# Machine-learning estimates (not simulated directly)

[ML-r2SCAN+rVV10 shifted to the HSE06 gap] TlTcHCl6 in P1: direct absorption edge (α = 10 μm⁻¹) = 3.2 eV
[ML-r2SCAN shifted to the HSE06 gap] MgHgS2 in R3m: direct absorption edge (α = 10 μm⁻¹) = 2.9 eV
[ML-r2SCAN+rVV10 shifted to the HSE06 gap] Ge13H13F3O3S in Cc: direct absorption edge (α = 10 μm⁻¹) = 3.5 eV
[ML-r2SCAN shifted to the HSE06 gap] LuYO2(O2) in Cm: direct absorption edge (α = 10 μm⁻¹) = 6.3 eV
[ML-r2SCAN+U shifted to the HSE06 gap] Mn4GaSiF16 in R-3: direct absorption edge (α = 10 μm⁻¹) = 5.8 eV
[ML-r2SCAN+rVV10 shifted to the HSE06 gap] AgGe4N3 in Ima2: direct absorption edge (α = 10 μm⁻¹) = 2.8 eV
[ML-r2SCAN+rVV10 shifted to the HSE06 gap] NpSCl3 in C2/m: direct absorption edge (α = 10 μm⁻¹) = 3.0 eV
[ML-r2SCAN+rVV10 shifted to the HSE06 gap] AgInSeS in Cc: direct absorption edge (α = 10 μm⁻¹) = 2.6 eV
[ML-r2SCAN+rVV10 shifted to the HSE06 gap] GeP4S7 in P2_1/m: direct absorption edge (α = 10 μm⁻¹) = 3.1 eV
[ML-r2SCAN+U shifted to the HSE06 gap] Li2USeBr5 in I4mm: direct absorption edge (α = 10 μm⁻¹) = 2.7 eV
[ML-r2SCAN+U shifted to the HSE06 gap] Sr4OF11 in P1: direct absorption edge (α = 10 μm⁻¹) = 3.1 eV
[ML-r2SCAN+U shifted to the HSE06 gap] CuMg4O5 in P-1: direct absorption edge (α = 10 μm⁻¹) = 4.0 eV
[ML-r2SCAN shifted to the HSE06 gap] La6AmO12 in R-3: direct absorption edge (α = 10 μm⁻¹) = 3.3 eV
[ML-r2SCAN+U shifted to the HSE06 gap] BaY2CuO5 in Pnma: direct absorption edge (α = 10 μm⁻¹) = 4.2 eV
[ML-r2SCAN shifted to the HSE06 gap] HgZnS2 in I-42d: direct absorption edge (α = 10 μm⁻¹) = 2.9 eV
[ML-r2SCAN shifted to the HSE06 gap + spin-orbit coupling] RbBiHgBr6 in P312: direct absorption edge (α = 10 μm⁻¹) = 3.3 eV
[ML-r2SCAN shifted to the HSE06 gap + spin-orbit coupling] Ca5YWO7F5 in P1: direct absorption edge (α = 10 μm⁻¹) = 5.3 eV
[ML-r2SCAN+U+rVV10 shifted to the HSE06 gap] Fr6Fe3CoF20 in P-1: direct absorption edge (α = 10 μm⁻¹) = 3.5 eV
[ML-r2SCAN shifted to the HSE06 gap] BaNbO(IO3)5 in Cc: direct absorption edge (α = 10 μm⁻¹) = 4.7 eV
[ML-r2SCAN shifted to the HSE06 gap] UH8C6O6 in P-1: direct absorption edge (α = 10 μm⁻¹) = 5.2 eV
[ML-r2SCAN+U shifted to the HSE06 gap] Na3RuO3 in C2/m: direct absorption edge (α = 10 μm⁻¹) = 2.5 eV
[ML-r2SCAN+U shifted to the HSE06 gap] NbVO4 in I4_1/a: direct absorption edge (α = 10 μm⁻¹) = 3.2 eV
[ML-r2SCAN+rVV10 shifted to the HSE06 gap] SrBrCl in Pnma: direct absorption edge (α = 10 μm⁻¹) = 6.9 eV
[ML-r2SCAN shifted to the HSE06 gap] Cs5BiMo4O16 in C2/c: direct absorption edge (α = 10 μm⁻¹) = 5.2 eV